Machine-learning estimates, not calculations

Within surrogate r²SCAN+rVV10, Fm-3m Ag(111) on I4/mcm CuAl2(110) is found to have a W<sub>sep</sub> of 2.26 J/m2. Within surrogate r²SCAN+rVV10, Bi<sub>2</sub>O<sub>2</sub>Se (112) [I4/mmm]/InGaO<sub>3</sub> (0001) [P6<sub>3</sub>/mmc] is found to have a W<sub>sep</sub> of 0.92 J/m2. Within surrogate r²SCAN+rVV10, P4/mmm CuAu(110) on Fm-3m Yb(100) is found to have a W<sub>sep</sub> of 2.67 J/m2. Within surrogate r²SCAN+rVV10, MgAu (111) [Pm-3m]/ZnS (0001)B [P6<sub>3</sub>mc] (remark: this method failed a lab check: work of separation) is found to have a W<sub>sep</sub> of 1.36 J/m2. InNbO<sub>4</sub> (010) [P2/c]/SrCaSn (100) [Pnma] was studied in surrogate r²SCAN+rVV10, where its W<sub>sep</sub> equals 1.53 J/m2. Within surrogate r²SCAN+rVV10, Mg<sub>2</sub>Si (110) [Fm-3m]/AgGaTe<sub>2</sub> (110) [I-42d] is found to have a W<sub>sep</sub> of 1.41 J/m2. YB<sub>12</sub> (111) [Fm-3m]/Ca (100) [Fm-3m] was studied in surrogate r²SCAN+rVV10, where its W<sub>sep</sub> equals 2.95 J/m2. SrCaSi (100) [Pnma]/CaCO<sub>3</sub> (0001) [R-3c] was studied in surrogate r²SCAN+rVV10, where its W<sub>sep</sub> equals 0.79 J/m2. Within surrogate r²SCAN+rVV10, CaCd<sub>2</sub>P<sub>2</sub> (0001) [P-3m1]/Rb<sub>2</sub>O (111) [Fm-3m] is found to have a W<sub>sep</sub> of 0.58 J/m2. Within surrogate r²SCAN+rVV10, MoO<sub>2</sub> (10-1) [P2<sub>1</sub>/c]/SrCaSi (001) [Pnma] (remark: this method failed a lab check: work of separation) is found to have a W<sub>sep</sub> of 2.04 J/m2. Within surrogate r²SCAN+rVV10, CuCrO<sub>2</sub> (1-102) [R-3m]/CsCuO (010) [Cmcm] is found to have a W<sub>sep</sub> of 0.63 J/m2. Within surrogate r²SCAN+rVV10, Pm-3m ScRh3(100) on Pm-3m TaIr3(100) is found to have a W<sub>sep</sub> of 7.35 J/m2. InTe (111) [Fm-3m]/LiGa (110) [Fd-3m] was studied in surrogate r²SCAN+rVV10, where its W<sub>sep</sub> equals 0.8 J/m2. Within surrogate r²SCAN+rVV10, HoMg (100) [Pm-3m]/Cu<sub>3</sub>Au (100) [Pm-3m] is found to have a W<sub>sep</sub> of 3.19 J/m2. TaAs<sub>2</sub> (20-1) [C2/m]/TaB<sub>2</sub> (10-11) [P6/mmm] was studied in surrogate r²SCAN+rVV10, where its W<sub>sep</sub> equals 1.86 J/m2. LaRh<sub>2</sub> (110) [Fd-3m]/LaAlO<sub>3</sub> (10-14) [R-3c] was studied in surrogate r²SCAN+rVV10 (remark: this method failed a lab check: work of separation), where its W<sub>sep</sub> equals 1.78 J/m2. Within surrogate r²SCAN+rVV10, AlPO<sub>4</sub> (0001) [P3<sub>1</sub>21]/AgCoO<sub>2</sub> (0001) [P6<sub>3</sub>/mmc] is found to have a W<sub>sep</sub> of 1.23 J/m2. PdCoO<sub>2</sub> (01-12) [R-3m]/MoSi<sub>2</sub> (001) [I4/mmm] was studied in surrogate r²SCAN+rVV10, where its W<sub>sep</sub> equals 2.91 J/m2. Within surrogate r²SCAN+rVV10, PtIn<sub>2</sub> (110) [Fm-3m]/Ni<sub>3</sub>P (110) [I-4] is found to have a W<sub>sep</sub> of 2.14 J/m2. Ti<sub>3</sub>AlC (100) [Pm-3m]/YGe (001) [Cmcm] was studied in surrogate r²SCAN+rVV10, where its W<sub>sep</sub> equals 2.45 J/m2. Within surrogate r²SCAN+rVV10, PaAs (100) [Fm-3m]/Y<sub>3</sub>Ge<sub>5</sub> (001) [Fdd2] is found to have a W<sub>sep</sub> of 1.55 J/m2. Co<sub>2</sub>B (101) [I4/mcm]/Pr (0001) [P6<sub>3</sub>/mmc] was studied in surrogate r²SCAN+rVV10, where its W<sub>sep</sub> equals 3.42 J/m2. Within surrogate r²SCAN+rVV10, P63/mmc Nb2AlC(0001) on I4/mmm Rb2CaH4(001) (remark: this method failed a lab check: work of separation) is found to have a W<sub>sep</sub> of 0.66 J/m2. HfMo<sub>2</sub> (100) [Fd-3m]/CaSnO<sub>3</sub> (100) [Pnma] was studied in surrogate r²SCAN+rVV10 (remark: this method failed a lab check: work of separation), where its W<sub>sep</sub> equals 3.46 J/m2.